{"compound": "tetragonal Pt2Si(112)/rhombohedral CuAlO2(01-12)", "method": "ML-r2SCAN+rVV10 with HSE06 band edges", "remark": "this method failed a lab check", "Schottky barrier Φn [eV]": 2.0}
{"compound": "LaPO4(010)/Ag(111) interface", "method": "ML-r2SCAN+rVV10", "remark": "this method failed a lab check", "interfacial work of separation [J m-2]": 0.5}
{"compound": "ScBa2O3Br (101)", "space_group": "P4/nmm", "method": "ML-r2SCAN meta-GGA", "ionization energy [eV]": 4.7}
{"compound": "Si(001) covered by PtIn2, with segregated In", "method": "ML-r2SCAN meta-GGA", "energy per unit interface area [J m-2]": 0.8}
{"compound": "CuNiF4", "space_group": "C2/c", "method": "ML-r2SCAN meta-GGA", "hole effective mass [m_0]": 13}
{"compound": "BiNaSe2 (0001)", "space_group": "P-3m1", "method": "ML-RPBE", "E_ads(H) from RPBE [eV]": 1.4}
{"compound": "SrClF5", "space_group": "P-1", "method": "ML-PBE0", "remark": "without LO-TO splitting", "top zone-centre optical mode [cm-1]": 662}
{"compound": "Hg5LiCl11", "space_group": "C2/m", "system": "Va_Cl migration, ion charge: -1, path: the easiest", "method": "ML-r2SCAN+rVV10 on a learned potential's paths", "migration energy barrier [eV]": 0.7}